# Surrogate-model predictions for known or invented materials (not simulated directly)

ML-r2SCAN run on CdWSbO₆ in P4₂nm, at T = 300 K finished: anharmonic phonon line width in % of frequency (heat-capacity-weighted average) = 1.5